Estimates for ideal, clean interfaces

Task: estimate the estimated r²SCAN+rVV10 result for β′-TaRu(110) on tetragonal Ta$_{2}$B(001).
Answer: work per unit area to separate the interface into two free surfaces 5.21 J m⁻²

Task: estimate the estimated r²SCAN+rVV10 result for hexagonal Hf$_{5}$Si$_{3}$(10$\bar{1}$1) on TiSi$_{2}$(111) (Fddd).
Answer: work per unit area to separate the interface into two free surfaces 3.39 J m⁻²

Task: estimate the estimated r²SCAN+rVV10 result for hexagonal MoC(10$\bar{1}$0) on cubic SrMg(110).
Answer: work per unit area to separate the interface into two free surfaces 2.65 J m⁻²

Task: estimate the estimated r²SCAN+rVV10 result for a Sn(100) coating on KTaO$_{3}$(110) (cubic perovskite structure) (remark: this method failed a lab check: a work of adhesion's change between two substrates).
Answer: reversible work per unit area to separate the interface into two free surfaces 0.56 J m⁻²